Rh2TiAl (Fm-3m, no. 225) was studied in ML-DFT (r2SCAN), where its cohesion energy calculated with SO coupling equals 5.80 eV atom⁻¹.

Sc3WO6(BO3) (P63) was studied in ML-r2SCAN shifted to the HSE06 gap, where its long-wavelength birefringence equals 0.044.

Cu3Ag2Ga8 (P2/m, no. 10) was studied in ML-DFT (r2SCAN), where its ε2^inter(5 eV) equals 4.15.

Within ML-DFT (r2SCAN), Ti3Zr2Ge3 (P63/mcm, no. 193) is found to have an ε2^inter(3 eV) of 13.0.